# Properties predicted by machine learning for known or invented materials

| Compound | Symmetry | System | Functional | Remark | Result |
|---|---|---|---|---|---|
| La3Mn2Sb3O14 | #166 | - | ML-r2SCAN | - | formation energy -2.52 eV per atom |
| Ac2Ti4O11 | #15 | - | ML-r2SCAN | - | electronic permittivity 4.75 |
| NaGaO2 | #61 | temperature: 300 | ML-r2SCAN | - | mean lattice thermal conductivity with one isotope of each element at 300 K by the Boltzmann equation in r2SCAN 3.20 W/(m K) |
| film of Ta5B6 on H-terminated diamond (110) | - | - | ML-r²SCAN with HSE06 band edges | this method failed a lab check | electron barrier 4.91 eV |
| Sr2InGaS5 | #36 | Ga-site Ni | an ML model of the study of a defect (r²SCAN, against HSE06's band edges) | further charges may be stable | defect's formation energy in mid-gap, under the growth that favours it 0.38 eV |
| interface of In0.4375Ga0.5625As with Zn0.75Cd0.25Se0.25Te0.75 grown on ZnTe(001) | - | - | ML-HSE06 + spin-orbit coupling | this method failed a lab check | hole barrier from the first layer into the second 0.32 eV |
| a-SiO2/a-HfO2 interface with GdO_x interlayer | - | - | ML-r2SCAN | a learned potential made the glass; this method failed a lab check; the HfO2 is largely crystalline | threshold shift -0.446 V |
| film of MoP on Ge (001) | - | - | ML-r²SCAN with HSE06 band edges | this method failed a lab check | electron barrier 0.59 eV |